Estimates for ideal, clean interfaces

WC(10-11) (P-6m2) on top of SrAu2O4(112) (I4_1/a) / ML-predicted r²SCAN+rVV10 (remark: this method failed a lab check: work of separation) / separation work 4.27 J/m²
La(111)/orthorhombic perovskite-structured LaScO3(100) interface / ML-predicted r²SCAN+rVV10 (remark: this method failed a lab check: a work of adhesion's change between two substrates) / ideal work of separation (W_sep) 1.56 J/m²
Hf(0001) (P6_3/mmc) on top of MnPt(101) (P4/mmm) / ML-predicted r²SCAN+rVV10 / separation work 4.27 J/m²
Ag3Sn(100) (Pmmn) on top of Ti5Al2C3(0001) (R-3m) / ML-predicted r²SCAN+rVV10 / separation work 3.55 J/m²